Compound, Symmetry, System, Theory, Remark, Result
FeIn2Se4 (iron indium selenide), "Amm2, No. 38", -, ML-r²SCAN, -, volume 28.0 Å³/atom
Ca5In2S8, P-3m1, at 300 K, ML-r²SCAN, -, median lifetime (heat carriers) 12.3 ps
RaSeO3, P21/m, -, ML-r²SCAN, -, ionic permittivity 6.5
Ta2Co/c-BN(001), -, -, ML-r2SCAN with HSE06 band edges, this method failed a lab check, hole barrier 2.58 eV
Ba4Sr8Ge3Te6, R3c, -, ML-r2SCAN+rVV10 and r2SCAN, -, strongest infrared line's intensity 948 km/mol
AgAu5Al, "P4/mmm, No. 123", -, ML-r²SCAN, -, hydrostatic bulk modulus 128 GPa
Mg8Ti14Ni2O39, P1, -, ML-r2SCAN+U, -, largest spin moment within a sphere 1.49 μB
takedaite (calcium orthoborate), -, "Ca-site Pr, in the growth limit that most favours this defect", ML-r2SCAN with HSE06 band edges, further charges may be stable, formation energy with Fermi level at valence band top (charge -1) 7.28 eV
Rh4GeSbAs2, "Pm, No. 6", -, ML-r2SCAN+rVV10, -, net magnetic moment 0.000 μB/atom
Cu2MgSnTe4, P-42m, -, ML-r²SCAN, -, vibrational free energy (298 K) -49 meV/atom
Sr4Ca8V3, "P4_2/nnm, No. 134", -, ML-r2SCAN+rVV10, -, bulk over shear modulus 1.94
Tm3SO7, "C2, No. 5", -, ML-r2SCAN+U shifted to the HSE06 gap, -, refractive index at 589 nm 1.98
Ni15ZnBa4, "P4/mmm, No. 123", -, ML-r²SCAN, -, net magnetic moment 0.281 μB/atom
Nb3V21Fe2Si6, "R3m, No. 160", -, ML-r²SCAN, -, resistivity times mean free path along worst axis 28.2 ×10⁻¹⁶ Ω m²
RbAsF6 (rubidium hexafluoroarsenate), "R-3, No. 148", -, ML-r²SCAN, -, zero point energy 57.9 meV/atom
TiZr2Se4, C2/m, -, ML-r²SCAN, -, transverse sound speed 2.75 km/s